Surrogate-model predictions (not calculations):

When PdNiS4 [R3m] is calculated with ML-r2SCAN+rVV10, the inverse volume compressibility is 42 GPa.
When Nb3Al3MoS2O21 [Cm, No. 8] is calculated with ML-r2SCAN+rVV10, the inverse volume compressibility is 80 GPa.
We ran ML-r2SCAN+rVV10 on Li2Sn2S3 [C2/m, No. 12] and found that its inverse volume compressibility is 28 GPa.
When Ca16Y24ZnGe23 [Amm2, No. 38] is calculated with ML-r²SCAN, the inverse volume compressibility is 57 GPa.
We ran ML-r²SCAN on PrAgZnAs2 [P3m1, No. 156] and found that its inverse volume compressibility is 75 GPa.
We ran ML-r²SCAN on SrMgRh [Imma, No. 74] and found that its inverse volume compressibility is 57 GPa.
When Y6GeTe2S3 [C2/m, No. 12] is calculated with ML-r²SCAN, the inverse volume compressibility is 78 GPa.
We ran ML-r²SCAN on Ti2VGa3 [Immm, No. 71] and found that its inverse volume compressibility is 124 GPa.
We ran ML-r²SCAN on Ta2Mn3Ru [P63/mmc] and found that its inverse volume compressibility is 180 GPa.
When HfScC [C2/m, No. 12] is calculated with ML-r²SCAN, the inverse volume compressibility is 111 GPa.
We ran ML-r²SCAN on NbS [P-62m] and found that its inverse volume compressibility is 172 GPa.
When SrZrTaAs6 [P312] is calculated with ML-r²SCAN, the inverse volume compressibility is 62 GPa.
When BaSrAs2O7 [P-1, No. 2] is calculated with ML-r²SCAN, the inverse volume compressibility is 49 GPa.
We ran ML-r²SCAN on TiIrZn [Cmcm, No. 63] and found that its inverse volume compressibility is 189 GPa.
We ran ML-r²SCAN on cubic KY3F10 and found that its inverse volume compressibility is 93 GPa.
When La9Be2Ga5O23 [P-3] is calculated with ML-r²SCAN, the inverse volume compressibility is 137 GPa.